Surrogate-model predictions for materials that may not exist

Fm-3m ThN(100) on I41/amd Mg2NF(001) / ML-r2SCAN+rVV10 (remark: this method failed a lab check) / work of separation 1.12 J/m²
Bi3O2(PO4)2 in P-1 / ML-DFT-HSE06 / estimated band gap 0.51 eV
Tl3ErSe3 in R-3, (0001) surface / ML-DFT-r2SCAN / surface energy 0.08 J/m²
InGaAs (75% In)/InAlP (87.5% In) heterojunction, (110) orientation, at the in-plane lattice constant of GaSb / ML-HSE06+SOC (remark: this method failed a lab check) / electron barrier from the first layer into the second 0.45 eV
a-Si0.44B0.35Ca0.11La0.1O1.67 / ML-r2SCAN+rVV10 (remark: a learned potential made the glass) / formation energy -2.97 eV/atom
Sr2RhIrO6 in C2/m / ML-DFT-r2SCAN / formation energy -1.86 eV per atom
BaAs2O6 in P-31m, native Ba interstitial, in the growth limit that most favours this defect / ML-r2SCAN with HSE06 band edges (remark: further charges may be stable) / formation energy with Fermi level in mid gap 4.08 eV
amorphous In66Mg20Zn14 oxide / ML-r2SCAN+rVV10 (remark: a learned potential made the glass) / formation energy -1.93 eV/atom
rhombohedral RbSmSe2(10-14)/defect chalcopyrite ZnIn2Te4(100) junction / ML-r2SCAN+rVV10 with HSE06 band edges (remark: 4f levels left out) / valence offset (film less substrate) 0.51 eV
Zn3Pd2Pt2I7Cl in P1 / ML-DFT-HSE06 / estimated band gap 1.35 eV
Ca6Ni25S27 in Pm-3m / ML-DFT-r2SCAN / bulk modulus 98 GPa
Th3TaAl2Pt15 in P4/mmm / ML-DFT-r2SCAN / formation energy -1.04 eV per atom
NaNbO3/NaTaO3 heterojunction, (001) orientation, at the in-plane lattice constant of Ba0.5Sr0.5Zr0.25Ge0.75O3 / an ML model of a dielectric-dependent hybrid+SOC (remark: this method failed a lab check) / hole barrier from the first layer into the second 0.24 eV
InGaAs (50% In)/InGaAs (25% In) heterojunction, (110) orientation, at the in-plane lattice constant of AlAs / ML-HSE06+SOC (remark: this method failed a lab check) / electron barrier from the first layer into the second 0.08 eV
In0.125Ga0.875As0.8125P0.1875/AlAsP (18.75% P) heterojunction, (110) orientation, at the in-plane lattice constant of GaAs / ML-HSE06+SOC (remark: this method failed a lab check) / hole barrier from the first layer into the second 0.61 eV
SrCaRu2Ge2(110) surface in P4mm / ML-DFT-r2SCAN / work function 3.22 eV